Estimates from a network trained on simulations:

ML-DFT-r2SCAN run on Y2RuRh3Si4 (space group P-4m2) finished: A^U = 0.160
ML-DFT-r2SCAN run on Ni3Pd (space group Immm) finished: wavelength of the dip in reflectivity = 512 nm